Estimated by a model fitted to DFT

At the surrogate r²SCAN+rVV10 level, F-43m GaAs(110) on Cmcm Al2TiO5(010) shows a work of interfacial separation of 0.38 J m⁻².
At the surrogate r²SCAN+rVV10 level, Pm-3m YZn(110) on F-43m GaN(110) (remark: this method failed a lab check: work of separation) shows a work of interfacial separation of 2.42 J m⁻².
According to surrogate r²SCAN+rVV10, Fm-3m ScS(100) on Cmc21 Cs2Se3(010) (remark: this method failed a lab check: work of separation) has a work of interfacial separation of 0.71 J m⁻².
According to surrogate r²SCAN+rVV10, Fm-3m YB12(111) on Fm-3m ScAs(100) has a work of interfacial separation of 2.22 J m⁻².
According to surrogate r²SCAN+rVV10, Ce(001) on B-ended YB2(0001) (aluminium diboride structure) (remark: this method has passed no lab check, and failed one on pairs that react) has a work of separation (WoS) of 5.86 J m⁻².
According to surrogate r²SCAN+rVV10, the P4/mmm TaRu(110)/R-3 Y6WO12(10-11) interface (remark: this method failed a lab check: work of separation) has a work of interfacial separation of 2.64 J m⁻².
According to surrogate r²SCAN+rVV10, the P4/mbm Ta3B2(110)/Pnma SrZnO2(001) interface (remark: this method failed a lab check: work of separation) has a work of interfacial separation of 2.75 J m⁻².
At the surrogate r²SCAN+rVV10 level, the Pm-3m YPt3(100)/Fm-3m Au(100) interface shows a work of interfacial separation of 3.52 J m⁻².